- ordered Sr₀.₅Ca₀.₅VO₃ (P6̄m2, No. 187): ML-r2SCAN+U K/G 2.06
- C₅H₁₂MgN₂O₉ (P6₃mc, No. 186): ML-DFT (r2SCAN) predicted hydrostatic deformation potential of the lowest direct gap (dE/d ln V) 0.66 eV
- CaSbP₅O₁₅ (Pmmn, No. 59): ML-DFT (r2SCAN) first-order pressure coefficient of the electronic gap 24 meV/GPa
- CdIr₂MnSc₄ (P1, No. 1): ML-DFT (r2SCAN) longitudinal speed of sound 4.50 km s⁻¹
- NaN₃H₈ (C222₁, No. 20): ML-hybrid DFT (HSE06) refraction index 1.530
- Ir₂KO₆ (P3̄1m, No. 162): ML-DFT (r2SCAN) largest atomic magnetic moment 0.46 μB
- tribasic sodium phosphate (R3c, No. 161): ML-DFT (r2SCAN) electron effective mass for density of states calculations 0.50 m₀
- CsKF2 (R-3m): ML-r2SCAN shifted to the HSE06 gap V_d 84
- NpAlTlO₆ (P3̄1c, No. 163): ML-r2SCAN shifted to the HSE06 gap ordinary index n_o at 589 nm (E ⊥ c) 2.30
- SnHgAg₂S₄ (Pc, No. 7): ML-r2SCAN+rVV10 and r2SCAN abs(d_h) 1.05 pC/N
- MnSc₄Mg₃Ca₃O₁₅ (P1̄, No. 2): ML-r2SCAN+U shifted to the HSE06 gap real part of the complex refractive index at 589 nm 2.31
- Sn₂SO₆ (P2₁2₁2, No. 18): ML-r2SCAN and r2SCAN+rVV10 refraction index 1.92
- ordered TiI₁.₅Cl₁.₅ (Pm, No. 6), for T = 300 K: ML-r2SCAN+rVV10 heat-capacity-weighted anharmonic phonon linewidth as a percentage of frequency 2.35
- Al₀.₈₇₅Ga₀.₁₂₅As₀.₉₃₇₅Sb₀.₀₆₂₅/AlGaAs (6.25% Al) heterostructure (substrate: GaAs(001)): ML-HSE06 + spin-orbit coupling predicted E_g(Al₀.₈₇₅Ga₀.₁₂₅As₀.₉₃₇₅Sb₀.₀₆₂₅) 1.77 eV
- AgPd₃Sb₈ (R3̄, No. 148): ML-DFT (r2SCAN) density of states at the Fermi level 0.349 per eV per atom
- Rh₂ZnSiS₆ (P2₁/c, No. 14): an ML model of an independent-particle absorption spectrum (r2SCAN+rVV10, shifted to HSE06's gap) real part of the complex refractive index at 589 nm 3.56